Surrogate-model predictions

Within ML-predicted r2SCAN+rVV10, the Pm-3m TmAu(100)/I4/mmm NbGa3(001) interface is found to have a work of separation of 2.97 J/m².

the Fm-3m ScN(100)/P63mc BeO(11-20) interface was studied in ML-predicted r2SCAN+rVV10, where its work of separation equals 2.48 J/m².

Within ML-predicted r2SCAN+rVV10, P-31c Ti3O(0001) on Im-3m Mo(111) is found to have a work of separation of 4.81 J/m².

the Aem2 Ta3S2(010)/R3c BiAlO3(11-20) interface was studied in ML-predicted r2SCAN+rVV10 (remark: this method failed a lab check: work of separation), where its work of separation equals 1.19 J/m².